Estimates from a network trained on simulations for real and hypothetical materials (not calculations).

the NaAgGa2Te4 (100) surface in I-4 was studied in ML-r2SCAN, where its ΔE_F* (r2SCAN) equals -0.41 eV.
Within ML-r2SCAN, the (10-10) surface of Ag2BAlO4 in P-3m1 is found to have a ΔE_N* (r2SCAN) of 3.18 eV.